Ni2Si on AlGaN2(000-1) was studied in ML-r2SCAN with HSE06 band edges (remark: this method failed a lab check), where its electron barrier equals 1.82 eV.
Within ML-r2SCAN+rVV10, orthorhombic ZrGe2(001) covered by hexagonal MoS2(0001), fit 3 (remark: this method failed a lab check) is found to have a work of separation of 0.50 J/m².
GaN/In0.3125Al0.3125Ga0.375N on GaN(0001) was studied in ML-HSE06 + spin-orbit coupling (remark: this method failed a lab check), where its electron barrier from the first layer into the second equals -0.49 eV.
H5N6Zr7 (space group C2/m, #12) was studied in ML-r2SCAN, where its phonon-limited resistivity at 300 K equals 35.6 μΩ cm.
As2Cu5 (space group R-3m, #166) was studied in ML-r2SCAN, where its plasma frequency equals 5.55 eV.
Within ML-r2SCAN+rVV10 with HSE06 band edges, the tetragonal TiAlN2(001) [rock salt (100)]/B3 BeTe(110) interface, fit 2 (remark: this method failed a lab check) is found to have an electron barrier of 0.86 eV.
MnPdPt2 (space group I4/mmm) was studied in ML-r2SCAN, where its bulk modulus equals 202 GPa.
MgSe2Zn (space group Pmc21, #26) was studied in ML-r2SCAN and r2SCAN+rVV10, where its static dielectric constant equals 7.9.
Within ML-r2SCAN, Lu2NiSe4 (space group C2/m, #12) (at a temperature of 300 K) is found to have an isotopically pure lattice thermal conductivity of 2.11 W/(m K).
(TeO2)0.746(SiO2)0.145(HfO2)0.073(Ga2O3)0.036 glass was studied in ML-r2SCAN+rVV10 (remark: a learned potential made the glass), where its formation energy equals -1.57 eV/atom.
Within ML-HSE06, the (001) surface of Ge2P3Si (space group C2/m, #12) (from the bulk band edges) is found to have an ionization energy of 5.46 eV.
Within ML-r2SCAN, PtRbSi (space group Pnma, #62) is found to have a plasma frequency of 3.36 eV.
Within ML-r2SCAN, C2In6NTe3 (space group C2/m, #12) is found to have a predicted band gap of 0.00 eV.
Within ML-r2SCAN, crystalline ScTa on amorphous ZrO2 (remark: a learned potential made the glass; this method failed a lab check) is found to have an effective work function of 3.55 eV.
Within ML-r2SCAN, Ga2O6Sr (space group P42/mnm, #136) (remark: without LO-TO splitting) is found to have a highest zone-center phonon of 934 cm⁻¹.
Within ML-r2SCAN+rVV10, cubic C(110) covered by orthorhombic SiSe2(100) (remark: this method failed a lab check) is found to have a work of separation of 0.44 J/m².
B4Ta3Zn2 (space group P-3m1, #164) was studied in ML-r2SCAN, where its bulk modulus equals 214 GPa.
Within ML-r2SCAN, Al6Ca4F8O21P8 (space group P-1, #2) (remark: without LO-TO splitting) is found to have a highest zone-center phonon of 1116 cm⁻¹.
Within ML-r2SCAN+rVV10, Al(111) on NiSi(111) (MnP structure) (remark: this method failed a lab check) is found to have a work of separation of 2.49 J/m².
The (10-11) surface of Mg7Zn8HgSe16 (space group R3) was studied in an ML model of the study of adsorption in HSE06+D4 (starting from r2SCAN's structures), where its adsorption energy of O by HSE06+D4 equals 1.33 eV.
The (105) surface of Al4SbAs3S16 (space group I-4) (from the bulk band edges) was studied in ML-HSE06, where its ionization energy equals 6.71 eV.
Within ML-r2SCAN+rVV10, the (0001) surface of As3Ge (space group R-3m, #166) is found to have a surface energy of 0.26 J/m².
Within ML-r2SCAN+rVV10 with HSE06 band edges, a Pu(Mg) center in Al2MgSe4 (space group R-3m, #166) (remark: further charges may be stable) is found to have a transition level above valence band (+1/0) of 1.52 eV.
amorphous Te52Si30Mo18 oxynitride with 30% N was studied in ML-r2SCAN with HSE06's shift (remark: a learned potential made the glass; this method failed a lab check), where its predicted Tauc gap equals 2.96 eV.
Rh10BrGe4 (space group R-3m) was studied in ML-r2SCAN, where its predicted band gap equals 0.00 eV.
AlBr6InNi (space group P-1, #2) was studied in ML-HSE06, where its predicted band gap equals 2.94 eV.
O16Sr4Ta3Ti2Tl (space group P4/mmm, #123) was studied in ML-HSE06, where its predicted band gap equals 2.79 eV.
Within ML-r2SCAN, the (111) surface of Mo2Ge (space group Fddd) is found to have a surface energy of 2.15 J/m².
strontium metaborate (SrB2O4) (space group Pccn, #56) was studied in ML-r2SCAN0 (remark: without LO-TO splitting), where its highest zone-center phonon equals 1503 cm⁻¹.
Within ML-r2SCAN, AgCo5Pb7Sr4Zr (space group P3m1, #156) is found to have a plasma frequency of 1.83 eV.
Within an ML model of a dielectric-dependent hybrid + spin-orbit coupling, KTa0.5Sb0.5O3/BiLuO3 on La0.5Y0.5ScO3(001) (remark: this method failed a lab check) is found to have a hole barrier from the first layer into the second of -1.45 eV.
A Li(i) center in scandium pyrosilicate (Sc2Si2O7) (space group Fd-3m, #227) (Δμ at the growth limit of lowest defect ΔH_f) was studied in ML-r2SCAN with HSE06 band edges (remark: further charges may be stable), where its formation energy with Fermi level in mid gap equals 1.64 eV.